{"compound": "V7Ni2", "space_group": "C2/m", "method": "ML-r²SCAN", "elastic shear modulus [GPa]": 78}
{"compound": "Sr15CaSc9In3Pd12", "space_group": "Cmce", "method": "ML-PBEsol", "elastic shear modulus [GPa]": 15.6}
{"compound": "LiAl2Hf5Ni4", "space_group": "P4/mmm", "method": "ML-r²SCAN", "elastic shear modulus [GPa]": 56}
{"compound": "Nb18In12Ag10Ge3Au15", "space_group": "P31m", "method": "ML-r²SCAN", "elastic shear modulus [GPa]": 44.8}
{"compound": "terbium zinc sulfide TbZn2S3", "space_group": "P6/mmm, #191", "method": "ML-r²SCAN", "elastic shear modulus [GPa]": 34.2}
{"compound": "intermetallic TiCu2Zn", "space_group": "F-43m, #216", "method": "ML-r²SCAN", "elastic shear modulus [GPa]": 51}
{"compound": "barium hafnium oxide Ba3HfO5", "space_group": "P4/ncc, #130", "method": "ML-r²SCAN", "elastic shear modulus [GPa]": 32.0}
{"compound": "intermetallic Hf2NiAl", "space_group": "P2_1/m, #11", "method": "ML-r²SCAN", "elastic shear modulus [GPa]": 53}